Task: estimate the ML-r2SCAN+rVV10 with HSE06 band edges result for a substitutional vanadium impurity at the Ag site in Ag9TlTa3ScTe14 (P-43m, cubic) (remark: further charges may be stable).
Answer: transition level below conduction band (0/-1) 0.3 eV

Q: What does ML-r2SCAN give for V8Nb3TiB8C4 (C222, orthorhombic)?
A: The rms Fermi velocity is 3.1 ×10⁵ m/s.

Q: What does ML-r2SCAN+rVV10 shifted to the HSE06 gap give for Tl4S2H2Se (I4/mmm, tetragonal)?
A: The birefringence at long wavelengths is 0.13.

Q: What does ML-r2SCAN shifted to the HSE06 gap give for Ag3LaS3 (R-3, rhombohedral)?
A: The efficiency of an ideal solar cell 0.5 μm thick by direct absorption is 16 %.

Task: estimate the ML-r2SCAN+rVV10 result for Pt2B (0001) on top of InTaO4 (010).
Answer: shortest distance across 2.2 Å

Task: estimate the ML-r2SCAN result for Al3Cu2Ca2 (C2/m, monoclinic).
Answer: wavelength (dip in reflectance) 550 nm

Q: What does ML-r2SCAN give for InAl6Cu (P4/mmm, tetragonal)?
A: The reflectance (650 nm) is 85 %.

Q: What does ML-r2SCAN give for Mg7Cd5Ca (Imm2, orthorhombic)?
A: The universal anisotropy index is 0.12.

Q: What does ML-r2SCAN+U give for OsTiY2O6 (R-3, rhombohedral)?
A: The lead of parallel spins over the best other order is -16 meV per magnetic atom.

Q: What does ML-r2SCAN+U give for PbNi37O38 (R-3, rhombohedral)?
A: The lead of parallel spins over the best other order is -101 meV per magnetic atom.

Q: What does ML-r2SCAN+U+rVV10 give for a neutral F vacancy in VCaRb2F6 (Fm-3m, cubic) (fluorine-rich environment)?
A: The change of net moment is 1.0 μB.

Task: estimate the ML-PBEsol+U result for NdYO3 (Pnma, orthorhombic).
Answer: strongest infrared line 323 cm-1